Machine-learning estimates for known or invented materials.

[ML-DFT (PBEsol)] YZrTiAu3 in P3m1: compression modulus = 128 GPa
[ML-r2SCAN meta-GGA] La2ScNi2 in R-3: compression modulus = 53 GPa
[ML-r2SCAN meta-GGA] Nb5 Pd1 Ta2 in I4/mmm, #139: compression modulus = 192 GPa
[ML-r2SCAN+U] Cu3 Ir1 O6 Sc2 in C2/m, #12: compression modulus = 156 GPa
[ML-r2SCAN+rVV10] Cd2ZnTe2Se in Imm2: compression modulus = 49.2 GPa
[ML-r2SCAN+rVV10] Lu3CdCu2RhO9 in Cmc21: compression modulus = 161 GPa
[ML-r2SCAN meta-GGA] La7 Nb24 O72 Pt1 in P1, #1: compression modulus = 120 GPa
[ML-r2SCAN meta-GGA] Bi2 Cd3 O6 in P-1, #2: compression modulus = 57 GPa
[ML-r2SCAN+U+rVV10] F6 Mn1 Nb1 O5 Tl5 Zr1 in P4, #75: compression modulus = 60 GPa
[ML-r2SCAN meta-GGA] Ca16 O48 Ti12 W1 Zr3 in R3m, #160: compression modulus = 169 GPa
[ML-r2SCAN meta-GGA] Au2 Cu1 V1 in P4/mmm, #123: compression modulus = 148 GPa
[ML-r2SCAN meta-GGA] Ga1 Mg6 N4 P3 Sc6 in Pm, #6: compression modulus = 93 GPa
[ML-r2SCAN meta-GGA] Sc2 Se1 Sn1 in R-3m, #166: compression modulus = 72 GPa
[ML-r2SCAN meta-GGA] Ge₆Sb₂H₆C₇S₉N₈ in Pc, #7: compression modulus = 12.6 GPa
[ML-r2SCAN meta-GGA] Au1 Be6 Li1 V1 in R3m, #160: compression modulus = 124 GPa
[ML-r2SCAN meta-GGA] Au3 Sc2 Zn1 in P-3m1, #164: compression modulus = 116 GPa
[ML-r2SCAN meta-GGA] Bi1 N1 Zr2 in P6₃/mmc, #194: compression modulus = 137 GPa
[ML-r2SCAN+rVV10] GaPSe₄·H₂Se in P-1, #2: compression modulus = 13.7 GPa
[ML-r2SCAN meta-GGA] Ag3 Cl1 Se1 in R3, #146: compression modulus = 43.5 GPa
[ML-r2SCAN meta-GGA] Ba12Mg2Cu13Ag5 in R3: compression modulus = 27.8 GPa
[ML-r2SCAN+U] B4 Ge2 Li7 Mo1 O16 in Pm, #6: compression modulus = 92 GPa
[ML-r2SCAN meta-GGA] Ni1 Pd3 Si8 in Pm-3m, #221: compression modulus = 147 GPa
[ML-r2SCAN+U] Cu1 Fe2 In1 Lu1 O10 Sr3 in C2/m, #12: compression modulus = 130 GPa
[ML-r2SCAN meta-GGA] Be2 P2 Zn1 in P-4m2, #115: compression modulus = 89 GPa
[ML-r2SCAN meta-GGA] Ag1 Ga1 Mg2 S4 in I-42m, #121: compression modulus = 63 GPa
[ML-r2SCAN meta-GGA] Cu2 Sn3 in P6₃/mmc, #194: compression modulus = 78 GPa
[ML-r2SCAN+rVV10] Be4 Mg3 S7 in P2₁, #4: compression modulus = 77 GPa
[ML-DFT (PBEsol)] Pa4TaGe3 in I4/mcm: compression modulus = 133 GPa
[ML-r2SCAN meta-GGA] Cu3 Ir2 La1 in Cmcm, #63: compression modulus = 151 GPa
[ML-r2SCAN meta-GGA] B2 Co5 Mn1 Sc2 in P4/mbm, #127: compression modulus = 179 GPa
[ML-r2SCAN meta-GGA] Bi1 Cu3 O6 in Cmmm, #65: compression modulus = 166 GPa
[ML-r2SCAN meta-GGA] As2 Nb2 Ru1 Ti7 W8 in R3, #146: compression modulus = 212 GPa